# Output of a DFT surrogate for real and hypothetical materials (not first-principles results)

Cs3Cu2Ag11 (Cmmm) was studied in ML-HSE06 hybrid DFT, where its predicted Eg equals 0.0 eV.

Within ML-r2SCAN meta-GGA, amorphous SiO2/HfO2 with an oxide layer of 75% P and 25% Sn (remark: a learned potential made the glass; this method failed a lab check; the HfO2 is largely crystalline) is found to have a threshold voltage shift ΔVth of -0.42 V.

Within ML-r2SCAN meta-GGA, silver zinc phosphate (I-4) is found to have an ε(0) of 7.

Within ML-r2SCAN meta-GGA, the GdAlV2O8(31-2) surface (C2/m) is found to have an ionization potential of 7.6 eV.

Within ML-HSE06 hybrid DFT, a tungsten-on-tantalum substitution in tantalum oxynitride (C2/m) (remark: further charges may be stable) is found to have a (+/0) defect level above the top of the valence band of 2.8 eV.

a Rb2PtC2(10-10)/BaSiN2(010) stack was studied in ML-r²SCAN+rVV10 with HSE06 band edges, where its valence band offset Ev(Rb2PtC2) − Ev(BaSiN2) equals 0.3 eV.

a KBr(100)/Lu2Ti2O7(110) stack was studied in ML-r²SCAN+rVV10 with HSE06 band edges, where its valence band offset Ev(KBr) − Ev(Lu2Ti2O7) equals 0.2 eV.

Within ML-r²SCAN+U, TlCo2PaO6 (P6_3mc) is found to have a rigidity modulus of 35 GPa.

Within ML-r2SCAN meta-GGA, the Sc4Cu3Ag(010) surface (Pmmm) is found to have a work function of 3.6 eV.

As11Sb21Ge12Se38Te18 glass was studied in ML-r²SCAN+D3 (remark: a learned potential made the glass), where its ΔEf equals -0.1 eV/atom.

Y2V3Fe6Pd23Pt5 (P2) was studied in ML-r2SCAN meta-GGA, where its plasma energy equals 2.7 eV.

Within ML-r²SCAN+rVV10 with HSE06 band edges, a CuPd(110)/CaF2(111) stack is found to have a ΦBn of 4.2 eV.

An aluminum-on-zinc substitution in zinc tungstate (P2/c) (under the most favorable growth conditions for the defect) was studied in ML-r²SCAN with HSE06 band edges (remark: further charges may be stable), where its formation energy (EF = Eg/2) equals -0.8 eV.

GaO2 (C2/m) was studied in ML-HSE06 hybrid DFT, where its high-frequency relative permittivity equals 3.6.

Within ML-HSE06 hybrid DFT, a europium-on-zinc substitution in zinc thioaluminate (Fd-3m) (remark: further charges may be stable) is found to have a (+/0) defect level above the top of the valence band of 1.0 eV.

Within ML-r2SCAN meta-GGA, the Y4PtGa3(001) surface (Pmm2) is found to have a H2O adsorption energy using the regularized-restored SCAN (r²SCAN) functional of -0.8 eV.

Within ML-r²SCAN+rVV10 with HSE06 band edges, a PbI2(0001) [4H polytype]/Cs2HgO2(001) stack is found to have a valence band offset Ev(PbI2) − Ev(Cs2HgO2) of -1.9 eV.

Sc5V2Ga2FeGe2 (R-3m) was studied in ML-r2SCAN meta-GGA, where its plasma energy equals 1.7 eV.

Within ML-HSE06 hybrid DFT, a selenium-on-zinc antisite defect in Zn3TeSe2 (Cc) (remark: further charges may be stable) is found to have a (0/-) defect level above the top of the valence band of 1.6 eV.

LaMgSeZn2 (Imm2) was studied in ML-r2SCAN meta-GGA, where its heat of formation equals -0.8 eV/atom.

59ZnO–41ZrO2 glass (mol%) was studied in ML-r2SCAN meta-GGA (remark: a learned potential made the glass), where its static dielectric constant equals 19.

Sb and Co on each other's sites in Co2Sb (P4/nmm) (charge: 0) was studied in ML-r2SCAN meta-GGA, where its defect formation energy E_form of a closely spaced antisite pair equals 2.4 eV.

a SrTiO3(100)/CaP(10-10) stack was studied in ML-r²SCAN+rVV10 with HSE06 band edges, where its valence band offset Ev(SrTiO3) − Ev(CaP) equals -3.2 eV.

a film of HfB2 on BeTe(001) was studied in ML-r²SCAN with HSE06 band edges (remark: this method failed a lab check), where its ΦBn equals 1.4 eV.

Within ML-r²SCAN+rVV10, amorphous Si49Fe27La24 oxide (remark: a learned potential made the glass) is found to have an energy of formation of -3.0 eV/atom.

Within ML-r²SCAN+rVV10, the Ni(100)–monolayer InSe interface is found to have an unrelaxed separation energy per unit area of 1.9 J/m2.

Within ML-r²SCAN+rVV10, Pbcn Mo2C(101) on R-3m Ba2NF(10-14) (remark: this method failed a lab check) is found to have a work per unit area to separate the interface into two free surfaces of 2.1 J/m2.

Within ML-r2SCAN meta-GGA, a film of TaY on a-Al2O3 (remark: a learned potential made the glass; this method failed a lab check) is found to have an effective work function (EWF) of 3.4 eV.

Within ML-r²SCAN+rVV10, the VSe2–monolayer BiOBr interface is found to have an unrelaxed separation energy per unit area of 0.2 J/m2.

Within ML-r2SCAN meta-GGA, Ba/O site exchange in Ba3Er4O9 (R32) (charge: 0) is found to have a defect formation energy E_form of a closely spaced antisite pair of 8.2 eV.

Within ML-RPBE, the Zr2Ti2N3(101) surface (C2/m) is found to have a hydrogen adsorption energy calculated with the RPBE functional of -0.7 eV.

BaCd(CO3)2 (R-3) was studied in ML-HSE06 hybrid DFT, where its predicted Eg equals 5.3 eV.